Fe<sub>3</sub>Ni<sub>2</sub> (1 0 9) surface (I4/mmm, tetragonal) | ML-r2SCAN | surface energy: 2.3 J/m²
PdSe<sub>3</sub>SrTh (Cmcm, orthorhombic) | ML-r²SCAN+rVV10 | electron effective mass: 1.2 electron masses
MgGd4O7 (P-1), Mg and Gd on each other's sites, charge: 0 | ML-r2SCAN | energy to exchange two nearby atoms: 0.8 eV
Hf5ScSb3Ru24Pt6 (C2/m) | ML-r2SCAN | estimated band gap: 0.0 eV
AgSe<sub>3</sub>SrY (Pmma, orthorhombic) | ML-r²SCAN+rVV10 | hole mass: 0.8 m_e
monoclinic Ga<sub>2</sub>O<sub>3</sub> (100) on top of tetragonal CuGaSe<sub>2</sub> (101) | ML-r²SCAN+rVV10 (remark: this method failed a lab check) | work of separation: 0.4 J/m²
non-crystalline Si<sub>0.15</sub>As<sub>0.08</sub>S<sub>0.77</sub> | ML-HSE06 (remark: a learned potential made the glass) | estimated gap without tail states: 3.3 eV
non-crystalline AlZrO<sub>x</sub>N<sub>y</sub> (Al:Zr = 53:47, O:N = 79:21) | ML-r2SCAN (remark: a learned potential made the glass) | static dielectric constant: 17